Machine-learning estimates, not calculations

Sc on the Si site next to interstitial Cl in 4H-CSi (No. 186) was studied in surrogate HSE (remark: shallow levels aren't counted), where its charge-state transition level (0/+1) referenced to the VBM equals 0.34 eV.

Within surrogate HSE, interstitial Cr (Cr_i) diffusion in AsGa (charge state 0) is found to have a migration barrier of 0.59 eV.

K on the Ga site next to an In monovacancy in GaInO4Zn (No. 10) (ordered alloy) was studied in ML-HSE (remark: shallow levels aren't counted), where its charge-state transition level (-4/-3) referenced to the VBM equals 2.28 eV.

Within ML-estimated HSE, Fe on Al's site next to a vacancy of Al in alpha-Al2O3 (R-3c) (remark: shallow levels aren't counted) is found to have a donor ionization energy (0/+1) of 7.14 eV.

A substitutional Se impurity next to interstitial Cu in Si was studied in estimated HSE, where its binding energy (Se_Si^+1 + Cu_i^+1 ⇌ (Se_Si-Cu_i)^+2, energy released on pairing) equals -0.14 eV.

Interstitial Li next to the O self-interstitial in HfO2 (No. 29) was studied in ML-predicted HSE (remark: shallow levels aren't counted), where its charge-state transition level (+1/+2) referenced to the VBM equals 0.59 eV.

Within ML-predicted HSE, the N self-interstitial next to interstitial O in GaN is found to have a binding energy (N_i^0 + O_i^-2 ⇌ (N_i-O_i)^-2, energy released on pairing) of 0.89 eV.

Within estimated HSE, Mg on the Zr site next to the O self-interstitial in ordered Hf0.5Zr0.5O2 (No. 7) (ordered alloy) is found to have a binding energy (Mg_Zr^-1 + O_i^+2 ⇌ (Mg_Zr-O_i)^+1, energy released on pairing) of 1.66 eV.